Estimated by a model fitted to DFT

* Nb₃Si₂(100) [P4/mbm]/WP₂(021) [Cmc2₁] interface: ML-predicted r2SCAN+rVV10 work of interfacial separation 3.48 J/m2
* IrGe(011) [Pnma]/BaTe₂(101) [I4/mcm] interface: ML-predicted r2SCAN+rVV10 (remark: this method failed a lab check: work of separation) work of interfacial separation 1.42 J/m2
* TmMg(110) [Pm3̄m]/NbN(100) [Fm3̄m] interface: ML-predicted r2SCAN+rVV10 work of interfacial separation 2.72 J/m2
* Fm-3m Pt(111) on Ibam V6Si5(110): ML-predicted r2SCAN+rVV10 work of interfacial separation 4.83 J/m2
* Ti₂GaN(0001) [P6₃/mmc]/Fe(111) [Im3̄m] interface: ML-predicted r2SCAN+rVV10 work of interfacial separation 4.45 J/m2
* CuTe(001) [Pmmn]/PtSb(101̄1) [P6₃/mmc] interface: ML-predicted r2SCAN+rVV10 work of interfacial separation 0.93 J/m2
* Fm-3m Th(100) on F-43m CdTe(110): ML-predicted r2SCAN+rVV10 (remark: this method failed a lab check: work of separation) work of interfacial separation 1.58 J/m2
* Cu₆Sn₅(110) [C2/c]/BaB₂Se₆(001) [Cmce] interface: ML-predicted r2SCAN+rVV10 (remark: this method failed a lab check: work of separation) work of interfacial separation 0.51 J/m2
* Im-3m Ta(100) on Pm-3m HoRh(110): ML-predicted r2SCAN+rVV10 work of interfacial separation 3.65 J/m2
* SnF₄(001) [I4/mmm]/CsF(110) [Fm3̄m] interface: ML-predicted r2SCAN+rVV10 work of interfacial separation 0.26 J/m2
* ZnGeP₂(110) [I4̄2d]/GdScO₃(100) [Pnma] interface: ML-predicted r2SCAN+rVV10 work of interfacial separation 1.36 J/m2
* I4/mcm TiSb2(101) on Pm-3m TmMg(110): ML-predicted r2SCAN+rVV10 work of interfacial separation 2.32 J/m2